Rough figures, taken from calculations and perturbed at random.

The approximate r2SCAN+rVV10 number for the separation work of NbSb₂(201̄) (C2/m)/NbB(111) (Cmcm) is 2.72 J/m^2.
Within the approximate r2SCAN+rVV10 approximation, the separation work for KI(100) (Fm3̄m)/Ag₂SO₄(111) (Fddd) takes the value 0.33 J/m^2.
In this work, the ideal work of separation (W_sep) for Tl(0001) on Li2CO3(001) (zabuyelite structure) (remark: this method failed a lab check: a work of adhesion's change between two substrates) at the approximate r2SCAN+rVV10 level is about 0.23 J/m^2.
With the approximate r2SCAN+rVV10 functional, the ideal work of separation (W_sep) for the Ti-terminated CaTiO₃(010) (orthorhombic perovskite structure)–Cu₃Au(111) interface (remark: this method failed a lab check: a work of adhesion's change between two substrates) works out to about 1.24 J/m^2.
Approximate r2SCAN+rVV10 puts the separation work for Ag₂GeO₃(010) (P2₁2₁2₁)/Si₂N₂O(110) (Cmc2₁) at about 3.54 J/m^2.
If you need the separation work for Ta(110) (Im3̄m)/CuInO₂(011̄2) (R3̄m) (remark: this method failed a lab check: work of separation), approximate r2SCAN+rVV10 gives 2.63 J/m^2.
Here the separation work for BP(100) (F4̄3m)/Sc₂O₃(100) (Ia3̄) is given by approximate r2SCAN+rVV10 as about 2.2 J/m^2.
